# Values estimated by a neural network for real and hypothetical materials (not first-principles results)

Calculations on Br on O's site in BaSiO3 in C2/c (in the growth that favours it most) with ML-r2SCAN with HSE06 band edges (remark: further charges may be stable) yield a defect formation energy at mid-gap of 1.70 eV. Calculations on N on the O site in RaBaGe2O6 in C2/c (at the chemical potential limit most favorable to the defect) with ML-r2SCAN with HSE06 band edges (remark: further charges may be stable) yield a defect formation energy at mid-gap of 2.39 eV. With ML-r2SCAN+rVV10, we obtain for NdY4H21C19N4O15 in Ima2 a CBM effective mass of 8.2 m_e. Calculations on Ta on the Hf site in MgHf2O5 in Cmcm with ML-DD-RSH-CAM (remark: further charges may be stable) yield a (1+/0) defect level above the top of the valence band of 6.15 eV. Calculations on Co on the Mo site in molybdenum disulfide in P6_3/mmc with ML-HSE06 (remark: further charges may be stable) yield a (0/1−) defect level above the top of the valence band of 0.49 eV. Calculations on orthorhombic Ca2Ge(001) grown on monoclinic As2Te3(001) with ML-r2SCAN+rVV10 with HSE06 band edges yield a hole barrier from the film into the substrate of 0.53 eV. With ML-r2SCAN+rVV10, we obtain for C20H28Cd3N2O20 in P-1 a bulk elastic modulus of 28.2 GPa. With ML-r2SCAN+rVV10 with HSE06 band edges, we obtain for Os(0001) on Al2SiO5(001) (andalusite structure) an n-type barrier height of 3.91 eV. Calculations on amorphous Sn72In18Ge10 oxide with ML-r2SCAN+rVV10 (remark: a learned potential made the glass) yield a gravimetric density of 6.45 g cm⁻³. With ML-r2SCAN+rVV10, we obtain for the Li2WSe4 homobilayer (remark: this method failed a lab check) a separation energy per unit area of 0.205 J m⁻². With ML-r2SCAN+rVV10, we obtain for the MoNCl3 homobilayer (remark: this method failed a lab check) a separation energy per unit area of 0.161 J m⁻². Calculations on the (11-20) surface of YSbSe3 in R3m with an ML model of the study of adsorption in HSE06 (starting from r2SCAN+rVV10's structures) yield a DFT-HSE06 adsorption energy of atomic hydrogen of 0.49 eV. With ML-r²SCAN, we obtain for Ta2CoAu in P4/nmm a bare plasma frequency ω_pl of 3.67 eV. With ML-r²SCAN, we obtain for Ba2Au3InBi4(221) in P-4b2 a vacuum work function of 3.68 eV. With ML-HSE06, we obtain for Sr24VSe7O48 in P-1 an estimated band gap of 2.72 eV. Calculations on W3Cu on an amorphous Al2O3 substrate with ML-r²SCAN (remark: a learned potential made the glass) yield a work of separation W_sep without relaxation of 1.94 J m⁻². Calculations on largely disordered PtTi on an amorphous HfO2 substrate, interfacial oxygen 2 nm⁻² with ML-r²SCAN (remark: a learned potential made the glass) yield a work of separation W_sep without relaxation of 4.09 J m⁻². With ML-r2SCAN+rVV10, we obtain for a Cu(111) coating on YF3(111) (remark: this method failed a lab check) an interface separation energy of 0.54 J m⁻². Calculations on the perovskite SrBiO3(010)/rhombohedral RbSmS2(0001) interface with ML-r2SCAN+rVV10 (remark: this method failed a lab check) yield a work of separation per unit area of 0.51 J m⁻². With ML-r2SCAN+rVV10, we obtain for Zn4Sb3Te in I-42m a bulk elastic modulus of 52 GPa. With ML-r²SCAN, we obtain for cesium carbonate in P2_1/c a static k value of 7.6. Calculations on Sr3CeTh2N6(001) in C2/m with ML-r²SCAN yield a VBM depth below vacuum of 1.83 eV. With ML-r2SCAN with HSE06 band edges, we obtain for Nb on Zr's site in Mg4ZrN4 in P-1 (remark: further charges may be stable) a (0/1−) defect level above the top of the valence band of 2.82 eV. With an ML model of the study of adsorption in HSE06 (starting from r2SCAN's structures), we obtain for the (01-2) surface of Ag3Sb4AuS5O3 in P1 a DFT-HSE06 adsorption energy of atomic hydrogen of 0.11 eV. With ML-r²SCAN, we obtain for Sr4Ca2PuNp2O12 in P4/nmm (remark: without LO-TO splitting) a maximum zone-center phonon frequency (no LO-TO splitting) of 653 1/cm. Calculations on La4Y2O in I4/mmm with ML-r²SCAN yield a bare plasma frequency ω_pl of 2.66 eV. Calculations on the tetragonal CoPt(100)/orthorhombic Ba2ZnAs2(010) interface with ML-r2SCAN+rVV10 (remark: this method failed a lab check) yield a work of separation per unit area of 1.84 J m⁻². Calculations on Si6H16Cu2Cl2O12 in P-1 with ML-r2SCAN+rVV10 yield a shear modulus of 7.6 GPa. Calculations on Eu and K on each other's sites in KEuS2 in R-3m (charge: 0) with ML-r2SCAN+rVV10 yield a formation energy of a close antisite pair of 0.71 eV. With ML-HSE06, we obtain for Ce on Hf's site in Sr6CaHf(BO3)6 in R-3 (remark: further charges may be stable) a (0/1−) defect level above the top of the valence band of 3.71 eV. Calculations on AlAs0.625Sb0.375/AlAs0.125P0.875 on GaAs0.34P0.66(110) with ML-HSE06+SOC (remark: this method failed a lab check) yield a hole barrier from the first layer into the second layer of 1.33 eV. With ML-r²SCAN, we obtain for Zr3In on GaSb(110) an interface energy per unit area of -0.02 J m⁻².